{"compound": "rhombohedral InGeO3", "space_group": "R-3", "method": "ML-r2SCAN", "E_f [eV atom⁻¹]": -1.69}
{"compound": "P4/nmm PrOCl(001) on R-3m Sr3V2O8(01-12)", "method": "ML-r²SCAN+rVV10 with HSE06 band edges", "remark": "4f levels left out", "valence band step from Sr3V2O8 to PrOCl [eV]": 0.20}
{"compound": "a-In45Si37S18 (at.%)", "method": "ML-r²SCAN+rVV10", "remark": "a learned potential made the glass", "energy of formation from the elements [eV atom⁻¹]": -0.14}
{"compound": "interface between Sn3Be and amorphous SiO2", "method": "ML-r2SCAN", "remark": "a learned potential made the glass; this method failed a lab check", "Φ_m,eff [eV]": 4.01}
{"compound": "TiN (001) deposited on thortveitite-type Sc2Si2O7 (111)", "method": "ML-r²SCAN+rVV10 with HSE06 band edges", "n-SBH [eV]": 1.38}
{"compound": "orthorhombic SO3", "space_group": "Cmcm", "method": "ML-r2SCAN", "electronic contribution to the dielectric constant": 2.36}
{"compound": "In0.4375Al0.125Ga0.4375As/InAlAs (In fraction 0.4375) heterostructure on a (001) InP substrate", "method": "ML-HSE06 with spin–orbit coupling", "remark": "this method failed a lab check", "conduction band step from In0.4375Al0.125Ga0.4375As to In0.4375Al0.5625As [eV]": 0.44}
{"compound": "InGaAs2 (110) contacted by Mo2N", "method": "ML-r²SCAN with HSE06 band edges", "remark": "this method failed a lab check", "n-SBH [eV]": -0.16}
{"compound": "CoIr", "space_group": "C2/c", "method": "ML-r2SCAN", "free-carrier plasma frequency [eV]": 4.75}
{"compound": "tetragonal Tb8Am8Sn10BiIr", "space_group": "I4/m", "method": "ML-r2SCAN", "E_f [eV atom⁻¹]": -0.80}
{"compound": "tetragonal HfZrAu4", "space_group": "P4/mmm", "system": "(111) surface plane", "method": "ML-PBEsol", "vacuum work function [eV]": 4.22}
{"compound": "orthorhombic Ba2Ho2Zn4CoOs3", "space_group": "Cmme", "method": "ML-r2SCAN", "electron-phonon resistivity at 300 K [micro-ohm cm]": 74}
{"compound": "interface between Hf3Au and amorphous ZrO2", "method": "ML-r2SCAN", "remark": "a learned potential made the glass", "W_sep (unrelaxed) [J m-2]": 4.03}
{"compound": "InSe (0001) (P6_3/mmc)/AlSb (100) stack, fit 2", "method": "ML-r²SCAN+rVV10 with HSE06 band edges", "valence band step from AlSb to InSe [eV]": -0.91}
{"compound": "orthorhombic VCoNiPt", "space_group": "Pmmm", "method": "ML-r2SCAN", "electron-phonon resistivity at 300 K [micro-ohm cm]": 14.0}
{"compound": "tetragonal Li3Ga5As4P10", "space_group": "I4mm", "system": "arsenic vacancy", "method": "ML-r²SCAN+rVV10 with HSE06 band edges", "remark": "further charges may be stable", "(0/-) acceptor level above the valence band [eV]": 0.53}
{"compound": "triclinic In2Ga7AlAs10", "space_group": "P1", "system": "samarium-on-gallium substitution", "method": "an ML model of the study of a defect (r²SCAN+rVV10, against HSE06's band edges)", "remark": "further charges may be stable", "defect formation energy (DFE) with E_F at the center of the band gap, under defect-favoring growth conditions [eV]": 2.24}
{"compound": "orthorhombic ScTiNb12W24Au9", "space_group": "Cmm2", "method": "ML-r2SCAN", "bulk modulus B_0 [GPa]": 240}
{"compound": "Hg3BeTe4", "space_group": "P-43m", "system": "Be and Hg on each other's sites, charge: 0", "method": "ML-r²SCAN+rVV10", "total energy change on exchanging the positions of two nearby atoms [eV]": 0.12}
{"compound": "LaScO3/NaTaO3 heterostructure on a (001) NdScO3 substrate", "method": "an ML model of a dielectric-dependent hybrid with spin–orbit coupling", "remark": "this method failed a lab check", "valence band step from NaTaO3 to LaScO3 [eV]": 0.01}
{"compound": "orthorhombic La7Ru2Ga2", "space_group": "Imm2", "method": "ML-r2SCAN", "estimated electronic band gap [eV]": 0.00}
{"compound": "tetragonal LaIn2Sb6S3", "space_group": "I4mm", "system": "(110) surface plane", "method": "ML-r²SCAN+rVV10", "vacuum work function [eV]": 4.24}
{"compound": "orthorhombic BaNb2O4", "space_group": "P2_12_12_1", "method": "ML-HSE06", "estimated electronic band gap [eV]": 1.60}
{"compound": "SHf7O16", "space_group": "Immm", "system": "(10-1) surface", "method": "ML-r2SCAN", "ionization potential [eV]": 6.23}
{"compound": "amorphous Ga2Ge2O5 on 4H-SiC", "method": "ML-r²SCAN with hybrid band edges", "remark": "a learned potential made the glass; this method failed a lab check", "CBO (barrier for electrons) [eV]": -0.70}
{"compound": "orthorhombic Zr3NiPt2V2Sb", "space_group": "Imm2", "method": "ML-r2SCAN", "E_f [eV atom⁻¹]": -0.74}
{"compound": "monoclinic Cu3GeSe2S2", "space_group": "C2", "method": "ML-r²SCANh", "estimated electronic band gap [eV]": 0.00}
{"compound": "monoclinic Ca3Y2Si4", "space_group": "C2/m", "method": "ML-r2SCAN", "E_f [eV atom⁻¹]": -0.63}
{"compound": "amorphous Se22Si22S56", "method": "ML-r²SCAN+D3", "remark": "a learned potential made the glass", "estimated bandgap without tail states [eV]": 2.52}
{"compound": "I-42d CdGeAs2(100) on Fm-3m PbSe(100)", "method": "ML-r²SCAN+rVV10", "remark": "this method failed a lab check", "work of separation [J m-2]": 0.53}
{"compound": "AlP (110)/WS2 (0001) stack", "method": "ML-r²SCAN+rVV10 with HSE06 band edges", "valence band step from WS2 to AlP [eV]": -0.85}
{"compound": "a-Ta54Al41Se5 (at.%)", "method": "ML-r2SCAN", "remark": "a learned potential made the glass", "zero-frequency dielectric constant": 17.4}